{"compound": "ZnSi4C4", "space_group": "C2", "method": "ML-r2SCAN", "rigidity modulus [GPa]": 142}
{"compound": "HoPd2Sn", "space_group": "Fm-3m", "system": "(210) surface", "method": "ML-r2SCAN", "r2SCAN-calculated oxygen adsorption energy ΔE_O [eV]": -1.61}
{"compound": "ordered Hf0.5Ti2.5Zn2", "space_group": "P4/mmm", "method": "ML-r2SCAN", "plasma frequency [eV]": 2.23}
{"compound": "Ta3InC", "space_group": "Pm-3m", "method": "ML-r²SCAN+rVV10", "rigidity modulus [GPa]": 93}
{"compound": "amorphous In2O3/La2O3-doped HfO2 (12.6 mol% In2O3 and 7.2 mol% La2O3)", "method": "ML-r²SCAN+rVV10", "remark": "a learned potential made the glass", "mass per unit volume [g/cc]": 8.51}
{"compound": "La2Pb2ErCu3O8", "space_group": "C2/m", "method": "ML-r2SCAN", "electron band mass [m_0]": 0.64}
{"compound": "Y5In2Si", "space_group": "I4/mcm", "system": "(112) slab", "method": "ML-LDA", "workfunction [eV]": 3.28}
{"compound": "Rb3Os(O2)4", "space_group": "P2_1", "method": "ML-PBEsol", "estimated Eg [eV]": 0.51}
{"compound": "amorphous Bi45Ba30Zr25 oxide", "method": "ML-r²SCAN with HSE06's shift", "remark": "a learned potential made the glass; this method failed a lab check", "estimated optical band gap Eg from the Tauc plot [eV]": 3.43}
{"compound": "La2Ni3 on Si(111), with P segregation", "method": "ML-r2SCAN", "interfacial energy per unit area (γ_int) [J m-2]": -1.60}
{"compound": "Tl(0001) on Hf-ended SrHfO3(101) (orthorhombic perovskite structure)", "method": "ML-r²SCAN+rVV10", "remark": "this method failed a lab check", "work of separation (WoS) [J m-2]": 0.66}
{"compound": "RaNa3InS4", "space_group": "C2/c", "method": "ML-r²SCAN+rVV10", "mh [m_0]": 2.04}